Read every value below as a machine-learned estimate of what the stated method would give, not as a calculation or measurement. Some random noise has been added.

For an interface between LaSi and Ge(001) containing the Cu interstitial (remark: an idealized interface), we find the ML-estimated r2SCAN solute segregation energy (energy with the dopant at its preferred interface site less that with it in the semiconductor) to be about -1.98 eV.
Here the work of separation for the Cr(110)/Zr-ended SrZrO3(101) (orthorhombic perovskite structure) boundary decorated with Ti at an areal density of 10.4 nm^-2 (remark: not checked against measurements) is given by ML-estimated r2SCAN as 1.9 J/m².
Q: What is the ML-estimated HSE06 pairing energy (isolated neutral defects minus neutral pair, positive if bound) for a complex of the Ca_Ge substitutional defect and the Cu_Ge substitutional defect at nearest-neighbour separation in Ge (Fd-3m)? A: 1.8 eV.
The work of separation obtained with ML-estimated r2SCAN+rVV10 for a layer of Ir(111) on a substrate of SrF2(110) (fluorite structure) with Cl at a coverage of 0.60 ML sandwiched between them (remark: this method failed a lab check: a work of adhesion's change between two substrates) is 0.4 J/m2.
The total binding energy for the TeAl3V complex in Si (Fd-3m) (remark: all defects neutral), according to ML-estimated HSE06, is about 6.2 eV.
The entry for the first-neighbour pair formed by S at an interstitial site and a single Hf atom replacing Be in BeO records the ML-estimated HSE06 binding energy (drop in energy from two distant neutral defects to one neutral pair) as 5.36 eV.
Going by ML-estimated r2SCAN, the dopant segregation energy (positive if the dopant prefers the semiconductor interior to every interface site) for an extra Pt atom between lattice sites at the junction of VSi2 (CrSi2 type) and Ge(110) (remark: an idealized interface) should be -2.8 eV.
For the C interstitial at the Si(001) face beneath a layer of WSi2 (remark: an idealized interface), the ML-estimated r2SCAN interfacial segregation energy (energy at the preferred interface site, taking the semiconductor interior as zero) is -2.6 eV.
System: CoAl(110) on B-ended aluminium diboride-type ScB2(0001) with S at a coverage of 0.69 ML where the two meet (remark: this method has passed no lab check, and failed one on pairs that react); functional: ML-estimated r2SCAN+rVV10; separation energy per unit area (after relaxation, impurity kept on the side that minimizes the energy): 1.31 J/m².
According to ML-estimated HSE06, the complex binding energy (sum of the two neutral formation energies minus that of the neutral pair) for B at a site normally held by Sn next to the V_O defect in rutile SnO2 equals 3.2 eV.
